Estimated by a model fitted to DFT

Within surrogate r²SCAN+rVV10, the Mg(10-10)/AgScO2(01-12) interface (remark: this method failed a lab check: work of separation) is found to have an ideal work of separation (W_sep) of 1.35 J/m².

Within surrogate r²SCAN+rVV10, the TaRu(110)/BeS(100) interface (remark: this method failed a lab check: work of separation) is found to have an ideal work of separation (W_sep) of 2.15 J/m².

Pnma Ca2Ge(001) on I-42d SiO2(100) was studied in surrogate r²SCAN+rVV10, where its ideal work of separation (W_sep) equals 3.09 J/m².

Within surrogate r²SCAN+rVV10, the V3B4(110)/AuSn4(010) interface is found to have an ideal work of separation (W_sep) of 1.95 J/m².

the Sn(110)/AlGaN2(110) [wurtzite (10-10)] interface was studied in surrogate r²SCAN+rVV10 (remark: this method failed a lab check: work of separation), where its ideal work of separation (W_sep) equals 1.33 J/m².

Within surrogate r²SCAN+rVV10, Ce(111) on a B-terminated rhenium diboride-structured ReB2(0001) substrate (remark: this method has passed no lab check, and failed one on pairs that react) is found to have a separation work of 3.74 J/m².

Within surrogate r²SCAN+rVV10, P63/mmc AlTi4N3(0001) on Fm-3m Rh(111) is found to have an ideal work of separation (W_sep) of 6.23 J/m².

Within surrogate r²SCAN+rVV10, the LaMg(100)/TiAl3(001) interface is found to have an ideal work of separation (W_sep) of 2.54 J/m².